Estimates, from a fitted model

# ML-estimated incompressibility [GPa]; ML-estimated melting point [K]
intermetallic W<sub>3</sub>Os<sub>0.42</sub>Fe<sub>0.58</sub>, 330, 2611
HO<sub>5</sub>SeTb, 79, 1092
K1.7Na0.3MgC2O6 (R-3m), 56, 1036
strontium zinc nitride Sr<sub>4</sub>Zn<sub>2</sub>N, 31, 920
Mn2.23Pt0.2Fe0.47Ca0.12Rh1.98Si3O12, 170, 1609
chromium osmium oxide Cr<sub>0.9</sub>Os<sub>0.1</sub>O<sub>2</sub>, 220, 1786
Zn0.53Ca0.47O, 110, 1920
orthorhombic F<sub>2</sub>Te (#62), 25, 581
tetragonal titanium tin oxide Ti<sub>0.72</sub>Sn<sub>0.28</sub>O<sub>2</sub> (#136), 210, 1938
iron manganese oxide Fe<sub>0.9147</sub>Mn<sub>0.0283</sub>O, 160, 1595
BiN, 76, 1049
chromium lead oxide Cr<sub>0.564</sub>Pb<sub>0.376</sub>O, 120, 1745
Sr8Al16Si30, 74, 1185
Ca1.99Sr0.01ScTeO6, 150, 2222
Rb3MgO3, 39, 1071
Sc2Mo4S15, 23, 1042
CoP<sub>2</sub>Pt<sub>4</sub>Rh<sub>2</sub>, 240, 1400
CoTe<sub>0.8648</sub>S<sub>0.0552</sub>, 66, 1199
hexagonal titanium niobium ruthenium carbide TiNbRuC (#194), 240, 2239
In4H4INO6, 66, 1194
intermetallic Y<sub>2</sub>MgCu<sub>9</sub>, 100, 1229
intermetallic Er<sub>2</sub>Cd<sub>17</sub>, 60, 917
Sr<sub>0.024</sub>Ba<sub>0.096</sub>Mn<sub>2.43</sub>Al<sub>1.98</sub>Fe<sub>0.47</sub>Si<sub>3</sub>O<sub>12</sub>, 180, 1701
sodium erbium iodide Na<sub>3</sub>ErI<sub>6</sub>, 13, 829